These calculated values have been blurred a little, so none is exact

With approximate hybrid DFT (HSE06), we obtain for a nitrogen substitutional on oxygen adjacent to the oxygen vacancy (N_O–V_O) in monoclinic HfO2 (remark: N_O–v_O(+6) may not be converged) a pairing energy for N_O^4+ + V_O^2+ ⇌ (N_O-V_O)^6+ (> 0 is attractive) of -1.13 eV.

With approximate hybrid DFT (HSE06), we obtain for an arsenic substitutional on nitrogen adjacent to the gallium vacancy (As_N–V_Ga) in hexagonal GaN (remark: As_N–v_Ga(0) can rearrange into a lower defect; As_N–v_Ga can rearrange into a lower defect) a pairing energy for EF = Ev + Eg/2 (> 0 is attractive) of 3.94 eV.

Calculations on a sulfur substitutional on arsenic adjacent to the arsenic vacancy (S_As–V_As) in zinc-blende AsGa with approximate hybrid DFT (HSE06) (remark: the host may rearrange around S_As–v_As(0); S_As–v_As can rearrange into a lower defect; v_As can rearrange into a lower defect) yield a pairing energy for S_As^1+ + V_As^1- ⇌ (S_As-V_As)^0 (> 0 is attractive) of 0.42 eV.

With approximate hybrid DFT (HSE06), we obtain for a tungsten substitutional on molybdenum adjacent to hydrogen in an interstitial position (W_Mo–H_i) in 2H-MoS2 a charge-state transition level (0/1-) under the CBM of -0.19 eV.

With approximate hybrid DFT (HSE06), we obtain for a substitutional tin impurity adjacent to nitrogen in an interstitial position (Sn_Si–N_i) in diamond cubic Si a pairing energy for n-type limit, EF = Ec (> 0 is attractive) of -0.15 eV.

With approximate hybrid DFT (HSE06), we obtain for an aluminum substitutional on yttrium adjacent to a nitrogen substitutional on oxygen (Al_Y–N_O) in cubic O3Y2 [Ia-3, cubic] a charge-state transition level (3+/2+) referenced to the VBM of 1.76 eV.

With approximate hybrid DFT (HSE06), we obtain for a carbon substitutional on oxygen adjacent to a tantalum substitutional on zirconium (C_O–Ta_Zr) in monoclinic O2Zr [P21/c, monoclinic] a pairing energy for neutral defects (> 0 is attractive) of 2.04 eV.

Calculations on an oxygen self-interstitial adjacent to an oxygen self-interstitial (O_i–O_i) in cubic In2O3 with approximate hybrid DFT (HSE06) yield a pairing energy for O_i^0 + O_i^1+ ⇌ (O_i-O_i)^1+ (> 0 is attractive) of 0.46 eV.

With approximate hybrid DFT (HSE06), we obtain for a hafnium substitutional on gallium adjacent to a lithium substitutional on gallium (Hf_Ga–Li_Ga) in β-Ga2O3 [C2/m, monoclinic] a charge-state transition level (1+/0) referenced to the VBM of 1.1 eV.

With approximate hybrid DFT (HSE06), we obtain for iron hopping between interstitial positions in 4H-CSi [P63mc, hexagonal] (q=0, unpaired electrons: 2) an E_mig within the (0 0 1) plane of 1.86 eV.

With approximate hybrid DFT (HSE06), we obtain for a carbon substitutional on oxygen adjacent to a titanium substitutional on hafnium (C_O–Ti_Hf) in ordered Hf0.5Zr0.5O2 [Pc, monoclinic] (atomically ordered alloy) (remark: the host may rearrange around C_O–Ti_Hf(+6); C_O–Ti_Hf(+6) may not be converged; the host may rearrange around C_O(+6); C_O(+6) may not be converged) a pairing energy for C_O^6+ + Ti_Hf^0 ⇌ (C_O-Ti_Hf)^6+ (> 0 is attractive) of 0.93 eV.

With approximate hybrid DFT (HSE06), we obtain for a substitutional magnesium impurity adjacent to hydrogen in an interstitial position (Mg_C–H_i) in cubic diamond (C) an acceptor ionization energy (0/1-) of 1.61 eV.